K4Re2TeCl10 (space group P-1) was studied in ML-HSE06 hybrid DFT, where its high-frequency dielectric constant ε∞ equals 3.33. SbAsN3 (space group C2/m, No. 12) was studied in ML-r2SCAN meta-GGA, where its high-frequency dielectric constant ε∞ equals 7.71. maricite-type AgMnVO4 was studied in ML-r²SCAN+U and HSE06, where its high-frequency dielectric constant ε∞ equals 4.62. Within ML-r²SCANh, Ba2YAgTi4O12 (space group P-1, No. 2) is found to have a high-frequency dielectric constant ε∞ of 4.49. Within ML-r2SCAN meta-GGA, NaHoF4 (space group I41/amd, No. 141) is found to have an electronic contribution to the dielectric constant from r2SCAN of 2.18. Ba2Cu2TeSeF2 (space group P4mm, No. 99) was studied in ML-HSE06 hybrid DFT, where its high-frequency dielectric constant ε∞ equals 5.32. SmS2 (space group C2/m) was studied in ML-r²SCAN and r²SCAN+rVV10, where its high-frequency dielectric constant ε∞ equals 6.39. Ni7(TeO3)6F2 (space group R-3, No. 148) was studied in ML-HSE06 hybrid DFT, where its high-frequency dielectric constant ε∞ equals 3.78.